Estimated by a model fitted to DFT

Pbam Ru$_5$Si$_3$(010) deposited on Pm$\bar{3}$m NdZn(100) was studied in ML-estimated r2SCAN+rVV10, where its interfacial work of separation equals 3.7 J/m^2. Fm$\bar{3}$m Co(110) deposited on P2/c YTaO$_4$(010) was studied in ML-estimated r2SCAN+rVV10 (remark: this method failed a lab check: work of separation), where its interfacial work of separation equals 1.2 J/m^2.